junction between LaScO₃ and KTaO₃, coherently strained to (001)-oriented BiGa₀.₇₅Sc₀.₂₅O₃ by an ML model of a dielectric-dependent hybrid+SOC (remark: this method failed a lab check) => electron barrier from the first layer into the second -2.65 eV
Hf2Si on InGaAs2(110) by ML-r2SCAN meta-GGA => interface energy 0.67 J/m²
ZrGa on a c-BN(110) substrate by ML-r2SCAN with HSE06 band edges (remark: this method failed a lab check) => electron barrier 2.92 eV
amorphous SiO₂–HfO₂ dielectric stack incorporating a layer of Gd–La–O with cation fractions of 75% Gd and 25% La by ML-r2SCAN meta-GGA (remark: a learned potential made the glass; this method failed a lab check; the HfO2 is largely crystalline) => threshold shift -0.506 V
Ca8Al2Ge (Immm) by ML-r2SCAN meta-GGA => bulk modulus 29.4 GPa
ZnGeAsP (Cc, monoclinic), Ge-on-Zn antisite, at the chemical potential limit most favorable to the defect by ML-r2SCAN with HSE06 band edges (remark: further charges may be stable) => formation energy with Fermi level in mid gap 1.49 eV
junction between Al₀.₆₂₅In₀.₃₇₅P and Al₀.₂₅Ga₀.₇₅As₀.₅P₀.₅, coherently strained to (001)-oriented GaAs by ML-HSE06+SOC (remark: this method failed a lab check) => hole barrier from the first layer into the second -0.51 eV
amorphous As56Sc44 oxynitride with 20% N by ML-r2SCAN meta-GGA (remark: a learned potential made the glass) => estimated gap with tail states 2.91 eV